Values estimated by a neural network for real and hypothetical materials (not simulated directly):

ML-r²SCAN with HSE06 band edges run on Ra5Nb2O10 (Cmc21), Mo-on-Nb substitution, under the most favorable growth conditions for the defect (remark: further charges may be stable) finished: formation energy with Fermi level at valence band top (charge +1) = -3.28 eV
ML-r²SCAN with HSE06 band edges run on La2(TeO3)3 (Pnma), H in an interstitial position, under the most favorable growth conditions for the defect (remark: further charges may be stable) finished: formation energy with Fermi level at valence band top (charge +1) = -1.59 eV
ML-r²SCAN with HSE06 band edges run on BeCdSi2P4 (I-4), Ga-on-Be substitution, under the most favorable growth conditions for the defect (remark: further charges may be stable) finished: formation energy with Fermi level at valence band top (charge +1) = -1.13 eV
ML-r²SCAN with HSE06 band edges run on UNp4S10 (I4/m), Sr-on-S substitution, under the most favorable growth conditions for the defect (remark: further charges may be stable) finished: formation energy with Fermi level at valence band top (charge +1) = 1.71 eV
ML-r²SCAN+rVV10 with HSE06 band edges run on Sb2S3 (Pnma), interstitial H, in the growth that favours it most (remark: further charges may be stable) finished: formation energy with Fermi level at valence band top (charge +1) = -0.09 eV
ML-r²SCAN with HSE06 band edges run on Ba2HfO4 (I4/mmm), Cl-on-O substitution, under the most favorable growth conditions for the defect (remark: further charges may be stable) finished: formation energy with Fermi level at valence band top (charge +1) = -2.31 eV
ML-r²SCAN with HSE06 band edges run on Mg4P6N12S (I-43m), O on N's site, in the growth that favours it most (remark: further charges may be stable) finished: formation energy with Fermi level at valence band top (charge +1) = -1.60 eV
ML-r²SCAN with HSE06 band edges run on Sr2Sb2S5 (P21/c), Sr vacancy, in the growth that favours it most (remark: further charges may be stable) finished: formation energy with Fermi level at valence band top (charge +1) = 1.67 eV
ML-r²SCAN+rVV10 with HSE06 band edges run on BaS3 (P-421m), Br on S's site, in the growth that favours it most (remark: further charges may be stable) finished: formation energy with Fermi level at valence band top (charge +1) = 0.49 eV
ML-r²SCAN with HSE06 band edges run on Co3VO4 (P-43m), interstitial Co, in the growth that favours it most (remark: further charges may be stable) finished: formation energy with Fermi level at valence band top (charge +1) = 1.45 eV
ML-r²SCAN with HSE06 band edges run on Al2CS (P-4m2), Si on Al's site, in the growth that favours it most (remark: further charges may be stable) finished: formation energy with Fermi level at valence band top (charge +1) = -0.58 eV
ML-r²SCAN with HSE06 band edges run on BeSiAsP (I212121), Al-on-Be substitution, under the most favorable growth conditions for the defect (remark: further charges may be stable) finished: formation energy with Fermi level at valence band top (charge +1) = -0.40 eV
ML-r²SCAN with HSE06 band edges run on Hf3GeO8 (P-43m), Co on Ge's site, in the growth that favours it most (remark: further charges may be stable) finished: formation energy with Fermi level at valence band top (charge +1) = 0.55 eV
ML-r²SCAN with HSE06 band edges run on RuPS (P21/c), H in an interstitial position, under the most favorable growth conditions for the defect (remark: further charges may be stable) finished: formation energy with Fermi level at valence band top (charge +1) = 0.95 eV
ML-r²SCAN+rVV10 with HSE06 band edges run on Ca5MgSe6 (C2/m), Sb on Se's site, in the growth that favours it most (remark: further charges may be stable) finished: formation energy with Fermi level at valence band top (charge +1) = 0.81 eV
ML-r²SCAN with HSE06 band edges run on ScGa7N8 (Cm), O-on-N substitution, under the most favorable growth conditions for the defect (remark: further charges may be stable) finished: formation energy with Fermi level at valence band top (charge +1) = -1.75 eV
ML-r²SCAN+rVV10 with HSE06 band edges run on HfGeS4 (C2/m), S antisite on the Ge site, under the most favorable growth conditions for the defect (remark: further charges may be stable) finished: formation energy with Fermi level at valence band top (charge +1) = 1.32 eV
ML-r²SCAN+rVV10 with HSE06 band edges run on TlPb2BiO4 (Pmn21), Cl on O's site, in the growth that favours it most (remark: further charges may be stable) finished: formation energy with Fermi level at valence band top (charge +1) = -0.01 eV
ML-r²SCAN with HSE06 band edges run on CdGeAsP (I212121), Se-on-As substitution, under the most favorable growth conditions for the defect (remark: further charges may be stable) finished: formation energy with Fermi level at valence band top (charge +1) = 0.12 eV
ML-r²SCAN+rVV10 with HSE06 band edges run on GaAlSb2 (I-42d), Sn-on-Ga substitution, under the most favorable growth conditions for the defect (remark: further charges may be stable) finished: formation energy with Fermi level at valence band top (charge +1) = -0.14 eV
ML-r²SCAN with HSE06 band edges run on Hf3ZrO8 (P-1), Fe-on-Hf substitution, under the most favorable growth conditions for the defect (remark: further charges may be stable) finished: formation energy with Fermi level at valence band top (charge +1) = 1.38 eV
ML-r²SCAN with HSE06 band edges run on Cu2ZnSiTe3S (Cm), Br-on-S substitution, under the most favorable growth conditions for the defect (remark: further charges may be stable) finished: formation energy with Fermi level at valence band top (charge +1) = 0.78 eV
ML-r²SCAN with HSE06 band edges run on CdGaPS (R3m), interstitial H, in the growth that favours it most (remark: further charges may be stable) finished: formation energy with Fermi level at valence band top (charge +1) = 0.37 eV
ML-r²SCAN with HSE06 band edges run on Cu4V2O9 (P21), Fe-on-Cu substitution, under the most favorable growth conditions for the defect (remark: further charges may be stable) finished: formation energy with Fermi level at valence band top (charge +1) = -0.85 eV